These calculated values have been blurred a little, so none is exact.

Estimated dopant energy at the interface relative to that in bulk Al0.5Ga0.5As for indium substituted for aluminum or gallium at the interface between Al0.5Ga0.5As and the GaAs(001) substrate (1.56 × 10¹⁴ atoms per square centimeter) (approximate DFT-HSE06): about 0.0 eV.
We report the approximate DFT-HSE06 association energy for neutral defects (positive if bound) for Al on Si's site next to C on N's site in β-Si3N4 (P63/m) as 1.3 eV.
For reference, the approximate r2SCAN (VASP, relaxed, spin orbit: False) impurity segregation energy from the bulk for In for Si in plane 4 (site 2, with 2 Ge and 2 Si as neighbours) at a contact of amorphous Ni0.50(Si,Ge)0.50 on Si0.5Ge0.5, sample 3 is about -0.3 eV.
Approximate HSE06 (VASP, unrelaxed) predicts the electron Schottky barrier shift ΔφBn for the Sn-doped a-Ti0.62(Si,Ge)0.38/Si0.5Ge0.5 contact (sample 3, dopant on Ge site 3 in plane 1, next to 3 Ti, 1 Ge and 2 Si) to be about 0.0 eV.
With exchange and correlation described by approximate r2SCAN+rVV10 with HSE06 band edges, the ΔEv (WSi2N4 relative to PbBi2Te4) for monolayer PbBi2Te4 stacked on monolayer WSi2N4 (remark: this method failed a lab check: barrier for holes) is about -0.36 eV.
The short answer is that the approximate DFT-r2SCAN relative energy of the most stable configuration found at 3.08 Å separation (q = -4, closest pair set to zero) for a defect pair of a C-for-N substitution and a vacancy on the Al sublattice in AlN (remark: C_N–v_Al(-4) may not be converged; C_N–v_Al can rearrange into a lower defect) is about -0.48 eV.
Within approximate DFT-r2SCAN, the upper limit on E_mig for 3D diffusion for Zn migration by the vacancy mechanism in Al2O3 (R-3c, corundum, on Al's site, paired with a vacancy of Al, charge -4) (remark: The guest and the vacancy have formal charges of one sign, so they may repel, and be kept together only by the definition) comes to 2.75 eV.
For the solute-vacancy binding energy (positive = attractive) of the Ge–vacancy pair moving on the Ir sublattice in Ir, approximate DFT-r2SCAN yields 0.3 eV.
For the highest solute-jump saddle-point energy Esp of the Hf–vacancy pair moving on the Al sublattice in corundum Al2O3 (R-3c, charge state -2), approximate DFT-HSE06 yields about 2.68 eV.
The highest solute-jump saddle-point energy Esp that approximate DFT-r2SCAN assigns to the Zr–vacancy pair moving on the Ni sublattice in Ni is about 0.3 eV.
Modelling In migration by the vacancy mechanism in Al (Fm-3m, fcc, on Al's site, paired with a vacancy of Al) with approximate DFT-r2SCAN, one finds that the diffusion activation energy Q is about 1.68 eV.
At the approximate DFT-r2SCAN level, the migration barrier in the (0 0 1) plane for Ge_i diffusion in bulk 2H-WSe2 (P63/mmc, charge state 0, unpaired electrons: 2) (remark: r2SCAN's barrier changed by -0.14 eV from the smaller supercell to the larger, so it may not be converged in the cell's size; If the spin changes on the way, to 0 unpaired electrons, the barrier in r2SCAN could be as low as 0.63 eV; If the spin changes on the way, to 0 unpaired electrons, the barrier in HSE06 could be as low as 0.56 eV) is 1.2 eV.
We report the approximate DFT-r2SCAN diffusion activation energy Q for the vanadium–vacancy pair moving on the Pt sublattice in Pt (remark: In r2SCAN the guest polarises the host, so that the supercell has 14 Bohr magnetons at the lowest form, and 4 at the saddle) as 2.2 eV.
